Estimated by a model fitted to DFT

crystal  theory  remark  work of separation [J/m²]
cubic Co(100)/hexagonal YCu₅(101̄0) junction  estimated r2SCAN+rVV10  -  3.35
Rh(001) deposited on Sr-terminated SrMoO₃(001)  estimated r2SCAN+rVV10  this method has passed no lab check, and failed one on pairs that react  1.66
Pm-3m Pd3Sn(100) on Fd-3m LuRh2(100)  estimated r2SCAN+rVV10  -  3.87
InSe(0001) (P6₃/mmc)/trigonal CaO₂H₂(0001) junction  estimated r2SCAN+rVV10  -  0.21
Fd-3m Fe3O4(100) on P4/nmm CaHCl(001)  estimated r2SCAN+rVV10  this method failed a lab check: work of separation  0.31
Pbcn FeAl3Si2(100) on Immm Ti3B4(001)  estimated r2SCAN+rVV10  -  3.29
cubic TaIr₃(111)/tetragonal TaO₂(100) junction  estimated r2SCAN+rVV10  -  3.08
trigonal NiTe₂(0001)/cubic Cu(111) junction  estimated r2SCAN+rVV10  -  1.56
cubic TbTe(100)/hexagonal LiO(101̄0) junction  estimated r2SCAN+rVV10  this method failed a lab check: work of separation  1.72
Rh(001) deposited on SrMoO₃(110)  estimated r2SCAN+rVV10  this method has passed no lab check, and failed one on pairs that react  2.59
I4/mmm TiAl3(101) on P63/mmc K3Sb(10-11)  estimated r2SCAN+rVV10  this method failed a lab check: work of separation  0.98
CoAl(110) deposited on InTaO₄(010)  estimated r2SCAN+rVV10  this method failed a lab check: a work of adhesion's change between two substrates  1.81
orthorhombic HfGe₂(010)/tetragonal NbPd₃(101) junction  estimated r2SCAN+rVV10  -  3.56
cubic TiRe(100)/tetragonal Th₂N₂Te(101) junction  estimated r2SCAN+rVV10  this method failed a lab check: work of separation  2.17
cubic ScAl₃(110)/cubic CsF(100) junction  estimated r2SCAN+rVV10  this method failed a lab check: work of separation  0.69
tetragonal CoPt(100)/cubic GaN(110) junction  estimated r2SCAN+rVV10  this method failed a lab check: work of separation  2.4
hexagonal NbB₂(112̄0)/orthorhombic Bi₂SiO₅(100) junction  estimated r2SCAN+rVV10  this method failed a lab check: work of separation  2.42
tetragonal MnPt(110)/hexagonal Mo₂GaC(0001) junction  estimated r2SCAN+rVV10  -  4.56
Fm-3m YH2(111) on I4/mmm OsAl2(101)  estimated r2SCAN+rVV10  this method failed a lab check: work of separation  1.93
cubic HoS(100)/orthorhombic CuSe₂(101) junction  estimated r2SCAN+rVV10  -  1.57
cubic ScPt(111)/hexagonal Ti₃AlC₂(0001) junction  estimated r2SCAN+rVV10  -  3.62
Au(001) deposited on LaOCl(001)  estimated r2SCAN+rVV10  this method failed a lab check: a work of adhesion's change between two substrates  0.47
cubic Co₂MnSi(111)/hexagonal Pt₂B(0001) junction  estimated r2SCAN+rVV10  -  3.95
Pb(001) deposited on IrO₂(110)  estimated r2SCAN+rVV10  this method has passed no lab check, and failed one on pairs that react  1.75
tetragonal TiAl₃(001)/cubic Au(110) junction  estimated r2SCAN+rVV10  -  3.14
orthorhombic PtGe₂(101)/cubic NbN(100) junction  estimated r2SCAN+rVV10  -  1.93
rhombohedral PdCoO₂(0001)/cubic GdSb(100) junction  estimated r2SCAN+rVV10  -  3.49
cubic K₂Se(110)/cubic CuCl(110) junction  estimated r2SCAN+rVV10  -  0.73
monoclinic TaS₃(101̄)/rhombohedral CsGeI₃(112̄0) junction  estimated r2SCAN+rVV10  this method failed a lab check: work of separation  0.18
orthorhombic Ga(100)/tetragonal ZrSiSe(001) junction  estimated r2SCAN+rVV10  -  0.47
trigonal ZrSe₂(0001)/rhombohedral RbLuO₂(101̄4) junction  estimated r2SCAN+rVV10  -  0.49
tetragonal In(001)/cubic YRh₂(110) junction  estimated r2SCAN+rVV10  -  2.94